Rough figures, taken from calculations and perturbed at random

{"formula": "monoclinic HfO2", "case": "In_Hf-Li_i pair", "xc": "approximate HSE06", "location of ε(+1/0) above the valence band edge [eV]": -0.12}
{"formula": "beta-Ga2O3", "case": "S at an O site", "xc": "approximate HSE06", "transition level above valence band (+2/0) [eV]": 1.52}
{"formula": "SiC", "case": "Na on interstitial sites carrying total charge +1, 4H", "xc": "approximate HSE06", "kinetic barrier to long-range diffusion (within the (0 0 1) plane) [eV]": 2.54}
{"formula": "h-BN", "sg": "P63/mmc", "case": "O atom occupying a N site beside substitutional C on the N sublattice", "xc": "approximate HSE06", "binding energy (positive if they attract) (C_N(-1) + O_N(+1) → C_N–O_N(0)) [eV]": 1.21}
{"formula": "c-Si", "case": "Ga_Si-Sn_Si pair", "xc": "approximate HSE06", "remark": "Ga_Si–Sn_Si(+1) may not be converged", "thermodynamic charge transition level (+1/0) from the valence band [eV]": 0.11}
{"formula": "ZB InP", "case": "P at a site normally held by In in the first coordination shell of Mg occupying one In site", "xc": "approximate HSE06", "charge-conserving binding energy for Mg_In(-1) + P_In(0) → Mg_In–P_In(-1) [eV]": 0.36}
{"formula": "HfZrO4", "sg": "Pc", "case": "W on the Hf sublattice paired with Sc substituting for Hf at nearest-neighbour distance, an ordered alloy", "xc": "approximate HSE06", "remark": "the host may rearrange around Sc_Hf(+1)", "binding energy evaluated at the host's own trapped hole's level [eV]": 0.38}
{"formula": "corundum (Al2O3)", "case": "N_O-Zn_Al pair", "xc": "approximate HSE06", "binding energy (attraction positive) for N_O(+1) + Zn_Al(-1) → N_O–Zn_Al(0) [eV]": 0.62}
{"formula": "zinc-blende ZnS", "case": "S monovacancy and H at an interstitial site on neighbouring sites", "xc": "approximate HSE06", "complex binding energy, v_S(0) + H_i(-1) → v_S–H_i(-1) [eV]": 1.56}
{"formula": "GaP", "sg": "F-43m", "case": "migration of interstitial hafnium, zinc-blende, charge +4", "xc": "approximate r2SCAN", "migration energy (in all three dimensions) [eV]": 2.06}
{"formula": "alpha-quartz SiO2", "sg": "P3221", "case": "Zr substituting for Si adjacent to Sn at a site normally held by Si", "xc": "approximate HSE06", "remark": "the host may rearrange around Sn_Si–Zr_Si(-1)", "0/-1 charge-state transition energy above the VBM [eV]": 5.97}
{"formula": "Y2O3", "case": "F_O–V_O pair, q = +3, bixbyite", "xc": "approximate r2SCAN", "remark": "The guest and the vacancy have formal charges of one sign, so they may repel, and be kept together only by the definition", "migration enthalpy (in all three dimensions) [eV]": 1.31}
{"formula": "C", "sg": "Fd-3m", "case": "Te_C with a neighbouring V_C carrying total charge 0, diamond-cubic", "xc": "approximate HSE06", "remark": "r2SCAN's barrier changed by -0.51 eV from the smaller supercell to the larger, so it may not be converged in the cell's size", "migration barrier (in all three dimensions) [eV]": 10.54}
{"formula": "wurtzite GaN", "case": "As_N-O_N complex", "xc": "approximate HSE06", "+2/+1 ionization level above the VBM [eV]": 0.42}
{"formula": "rutile SnO2", "case": "nearest-neighbour pair of Zn substituting for Sn and the N-on-O substitution", "xc": "approximate HSE06", "transition level below conduction band (+3/+2) [eV]": 1.61}
{"formula": "crystalline InGaZnO4, with Ga and Zn ordered in rows", "case": "complex of the Si-on-Ga substitution and N occupying one O site at nearest-neighbour separation", "xc": "approximate HSE06", "remark": "the host may rearrange around N_O(+2)", "binding energy of the +3 complex [eV]": -0.35}